Machine-learning estimates, not calculations

SrRuO₃(010) covered by Th(100) by ML-r²SCAN+rVV10 => work of separation 5.6 J/m²
Ge(100) covered by MgAg(111) by ML-r²SCAN+rVV10 (remark: this method failed a lab check: work of separation) => work of separation 1.7 J/m²